Formula  Symmetry  Functional  Bulk resistivity × electron mean free path [×10⁻¹⁶ Ω m²]
Ga2Fe27Ge9N7  P-3m1, No. 164  ML-r²SCAN  29.0
Si3Ir2Pd  Cmmm, No. 65  ML-r²SCAN  16.9